Rough figures, taken from calculations and perturbed at random

compound	case	theory	(2+/1+) thermodynamic transition level above the valence band edge [eV]
m-HfO2	F_O–Vac_O center	approximate hybrid DFT (HSE06)	2.75